Neural-network predictions:

## KBi2CuS4 (Cmc21)
ML-r2SCAN meta-GGA results
remark: without LO-TO splitting
highest phonon wavenumber at q = 0 (without LO–TO splitting): 284 cm-1

## Ni3S4O10Cl2 (C2/m)
ML-r²SCAN+U results
remark: without LO-TO splitting
highest phonon wavenumber at q = 0 (without LO–TO splitting): 1163 cm-1